A fitted model's guesses for materials that may not exist

| Compound | Symmetry | System | Functional | Remark | Result |
|---|---|---|---|---|---|
| Y₃Mg₃RhCuSb | P6̄ | - | ML-r²SCAN | - | predicted VBM–CBM gap 0.00 eV |
| Ca₄PdGe | C2/c | (111̄) surface plane | ML-r²SCAN | - | r²SCAN ΔE_ads(O) -2.67 eV |
| InₓAl₁₋ₓAs (x = 0.0625)/In₀.₃₇₅Al₀.₁₂₅Ga₀.₅As heterostructure (substrate: InP(001)) | - | - | ML-HSE06+SOC | this method failed a lab check | hole barrier from In₀.₀₆₂₅Al₀.₉₃₇₅As into In₀.₃₇₅Al₀.₁₂₅Ga₀.₅As -0.34 eV |
| Sc₂SnS₅ | C2/m | - | ML-HSE06+SOC | - | hole eff. mass 0.84 mₑ |